Learned estimates of DFT results (not calculations)

With ML-r²SCAN+rVV10 and r²SCAN, we obtain for MgCaTeSe (R3m) an electron polaron mass of 0.53 m0.
Calculations on orthorhombic TiNbB (Cmcm) with ML-r2SCAN yield a wavelength of the reflectance dip of 468 nm.
Calculations on triclinic ordered Hg0.5Cd0.5Te0.5Se0.5 (P-1) with ML-r²SCAN and r²SCAN+rVV10 yield an ionic dielectric constant of 6.4.
Calculations on YTh28Sc2Al9 (Pm) with ML-r2SCAN yield a longitudinal elastic wave velocity (v_l) of 3.32 km s⁻¹.
Calculations on monoclinic CaTi2O5 (C2/c) with ML-r2SCAN yield a predicted hydrostatic deformation potential of the gap (dE_g/dlnV) of -1.51 eV.
Calculations on monoclinic Al2Si2O7 (C2/c) with ML-r2SCAN yield a highest polar LO phonon frequency of 1204 cm⁻¹.
Calculations on W substituting for vanadium in orthorhombic Ba2VN3 (Cmce) with ML-r²SCAN with HSE06 band edges (remark: further charges may be stable) yield a (+/0) CTL below the CBM of 0.07 eV.
Calculations on tetragonal SrPt2Ge2 (P4/nmm) with ML-r2SCAN yield an average phonon frequency of 124 cm⁻¹.